Estimates, from a fitted model

Columns: ML-estimated elastic constant C11 [gigapascals]; ML-estimated heat of formation [eV atom⁻¹]; ML-estimated modulus of rigidity [GPa]
Pr0.59Ho0.41: 58 -0.08 17.7
YbF4: 118 -3.62 29.4
Cd2Si2Ti: 162 -0.23 49.8
Ga2In: 68 -0.02 13.8
Fe2GePd: 183 -0.21 47.7
Sm2Zr3Rh5: 181 -0.82 38.5
F14MgSb3Tl3: 45.8 -2.43 12.4
CuPdTi2: 180 -0.33 47.7
Ni0.98Au0.02: 258 -0.01 80
Ca2.99Mn0.01Au1.96Al0.04Si3O12: 195 -2.62 55
Al2Ni6O16PbSi3: 253 -2.25 79
Cs3LuF6: 52 -3.54 12.5
CaF3Na: 118 -3.72 31.9
Ba2Cl3F10Nb: 40.6 -2.97 13.4
Ba0.92Zn0.08O: 120 -2.79 34.3
V0.8Fe1.2: 242 -0.13 85
LuO6: 61 -1.08 16.3
Pd5Ti2: 262 -0.60 76
ordered Cs0.5Na0.5Br: 33.1 -1.98 8.1
O8Os2Ti: 328 -1.61 69
KRbBr2: 34.1 -2.03 7.1
BaSSb6Te9: 70 -0.34 18.6
CoO9Pb3Sb2: 159 -1.44 44.9
cubic Pt3Rh (Pm-3m): 334 0.01 81
CrH2O5SmZn: 203 -2.24 57
BiCl6NaRb2: 34.9 -1.73 10.0
Sr3Cs2Fe2O5S2: 94 -2.18 27.0
Ca2.99Mg0.01Fe1.89Al0.11Si3O12: 285 -3.00 89
Ta0.97Nb0.03B1.97: 628 -0.67 226
B2O7Ru2: 425 -1.81 101
Ta0.0768Nb0.0032Al0.88Cu3.04: 178 -0.17 55
InPdZr: 203 -0.72 56